# Approximate values from a learned model for known or invented materials

[ML-r2SCAN+rVV10 and r2SCAN] HfMo2O8 (P-3m1): h⁺ polaron binding energy = 369 meV
[ML-r2SCAN meta-GGA] Pt4ZnAu (Pnma): magnetic moment = 0.000 μB per atom
[ML-r2SCAN meta-GGA] NbFeAl5 (P4/mmm): C33 = 225 GPa
[ML-r2SCAN+rVV10] amorphous Al65Ge28Nb7 oxide (remark: a learned potential made the glass): average coordination number of the cations = 4.69
[ML-r2SCAN+rVV10 with HSE06 band edges] Pa-3 PdSb2 (100) on a Fm-3m Na2S (111) substrate, lattice match 2 (remark: this method failed a lab check): hole Schottky barrier = 1.24 eV
[ML-r2SCAN meta-GGA] La2PtZn3 (Fmmm): imaginary part of the dielectric function at 633 nm = 11.0
[ML-r2SCAN meta-GGA] Ti6NbAl3 (P21/m): optical reflectivity R at 450 nm = 54.3 %
[ML-r2SCAN meta-GGA] CrSnTe3 (R-3): ρ_0λ product = 52.4 ×10⁻¹⁶ Ω m²
[ML-r2SCAN+U and HSE06] TiFe4Si3O15 (Cc): wavenumber ν̃ of the most intense IR line = 858 1/cm
[ML-r2SCAN meta-GGA] Sc3Rh2Pd (P4/mmm): lowest of the three principal unscreened plasma energies = 4.36 eV
[ML-r2SCAN meta-GGA] TaBeAl3Zn3Co12 (Fm-3m): transverse wave speed c_T = 3.18 km/s
[ML-r2SCAN+rVV10] C12H20O4 (P21): E_coh per atom = 4.54 eV atom⁻¹
[ML-r2SCAN shifted to the HSE06 gap] Na4Y3BiS8 (R-3m): lowest photon energy with direct absorption coefficient α_dir ≥ 1 μm⁻¹ = 3.69 eV
[ML-r2SCAN meta-GGA] InTi5Se8 (C2/m): ε_2^inter(0.5 eV) = 28.7
[ML-r2SCAN meta-GGA] CaAc3ScNbPt2 (Imma): position of the lowest plasmon resonance = 11.2 eV
[ML-r2SCAN+rVV10] CsKGd2Zn2Te6 (R3m): electron density-of-states effective mass = 1.53 m_0
[ML-r2SCAN+rVV10] Ti2Ge10Se9S5 (Aea2): vibrational free energy at 298 K = -26 meV/atom
[ML-r2SCAN meta-GGA] Zn5Ni12AgRu2 (R-3m): interband ε_2 averaged over 800–2500 nm = 60.5
[ML-r2SCAN meta-GGA] BaSrSi2O6 (Cmcm): highest zone-centre LO frequency = 1123 1/cm
[ML-r2SCAN meta-GGA] SrRh2ZnIn (Imm2): elastic anisotropy index Aᵁ = 0.49
[ML-r2SCAN meta-GGA] CaAg14Cu (Amm2): light transmittance τ_v of a 10 nm layer = 46.4 %
[ML-r2SCAN meta-GGA] MgZrVSn (Pmmm): bare intraband plasma frequency ħω_p = 2.46 eV
[ML-r2SCAN meta-GGA] V10Pb6B (P-31m): transverse wave speed c_T = 2.42 km/s
[ML-r2SCAN meta-GGA] Dy3ScGe6P2Pd8 (Cm): optical reflectivity R at 633 nm = 49.1 %